Machine-learning estimates, not calculations

surrogate r2SCAN+rVV10 predicts that Fm-3m InTe(100) on I4/mcm Zr2Ni(110) has an ideal work of separation of 2.46 J m-2.

surrogate r2SCAN+rVV10 predicts that Pm-3n Mo3Ge(110) on I4/mmm Pt2Si(112) has an ideal work of separation of 4.23 J m-2.

surrogate r2SCAN+rVV10 gives K(110) on B-ended ScB2(0001) (aluminium diboride structure) (remark: this method has passed no lab check, and failed one on pairs that react) an ideal work of separation of 1.82 J m-2.

surrogate r2SCAN+rVV10 gives a P4/mmm CoPt (100)/Pnma GeSe (001) stack (remark: this method failed a lab check: work of separation) an ideal work of separation of 2.51 J m-2.

surrogate r2SCAN+rVV10 gives a P63/mmc Mo2GaC (10-10)/Pm-3m PrHg (110) stack an ideal work of separation of 2.02 J m-2.

surrogate r2SCAN+rVV10 gives RuAl (110) on top of YF3 (010) (remark: this method failed a lab check: a work of adhesion's change between two substrates) an ideal work of separation of 0.42 J m-2.

surrogate r2SCAN+rVV10 predicts that a P63/mmc Co (10-10)/P6/mmm ZrB2 (11-20) stack has an ideal work of separation of 3.71 J m-2.

surrogate r2SCAN+rVV10 predicts that a P-62m TaN (11-20)/P212121 BeO2H2 (011) stack (remark: this method failed a lab check: work of separation) has an ideal work of separation of 0.47 J m-2.

surrogate r2SCAN+rVV10 predicts that a Fm-3m Au (111)/Imm2 Cu2SnTe3 (121) stack has an ideal work of separation of 1.04 J m-2.

surrogate r2SCAN+rVV10 predicts that C2/c SrAl4O7(100) on Pnma AlO2H(100) has an ideal work of separation of 0.57 J m-2.

surrogate r2SCAN+rVV10 predicts that a P4/mmm TaRu (101)/F-43m InSb (110) stack (remark: this method failed a lab check: work of separation) has an ideal work of separation of 1.92 J m-2.

surrogate r2SCAN+rVV10 gives a P63/mmc PtSn (10-11)/Pnma Ru2Si (001) stack an ideal work of separation of 3.12 J m-2.